{"compound": "AlLiTeSe", "space_group": "Pna21", "method": "ML-HSE06+D3", "estimated band gap [eV]": 3.61}
{"compound": "TlGe2PTe4", "space_group": "R3m", "method": "ML-G0W0 with spin-orbit coupling", "estimated band gap [eV]": 0.45}
{"compound": "Sn6Mg7K4Sb10", "space_group": "P-4", "method": "ML-HSE", "estimated band gap [eV]": 0.90}
{"compound": "half-Heusler AgMgAs", "method": "ML-HSE", "estimated band gap [eV]": 0.00}
{"compound": "Sc2Ca2Ge2O", "space_group": "I4/mmm", "method": "ML-HSE", "estimated band gap [eV]": 0.00}
{"compound": "YCaSiN3", "space_group": "Cmce", "method": "ML-DD-r2SCANH with spin-orbit coupling", "estimated band gap [eV]": 3.72}
{"compound": "Al6Ba3Si2O16", "space_group": "P1", "method": "ML-HSE", "estimated band gap [eV]": 5.97}
{"compound": "Sb2CuInO6", "space_group": "P-1", "method": "ML-HSE06+D3", "estimated band gap [eV]": 1.97}
{"compound": "ScAl2SbO7", "space_group": "Imma", "method": "ML-HSE", "estimated band gap [eV]": 4.79}
{"compound": "Sn2IrCa", "space_group": "Cmcm", "method": "ML-HSE", "estimated band gap [eV]": 0.00}
{"compound": "Nb3ScGd2La10O22", "space_group": "I-4m2", "method": "ML-HSE", "estimated band gap [eV]": 1.21}
{"compound": "HoTi2O10", "space_group": "P21212", "method": "ML-HSE", "remark": "4f levels left out", "estimated band gap [eV]": 2.62}
{"compound": "Rb2GeTeO6", "space_group": "R3", "method": "ML-HSE", "estimated band gap [eV]": 4.63}
{"compound": "SnZn3Ba3GeSe8", "space_group": "P3", "method": "ML-HSE", "estimated band gap [eV]": 1.80}
{"compound": "Ru5Zn2Mg3Se20", "space_group": "Pna21", "method": "ML-HSE", "estimated band gap [eV]": 1.29}
{"compound": "YbAs2O6", "space_group": "Pnma", "method": "ML-HSE", "estimated band gap [eV]": 0.14}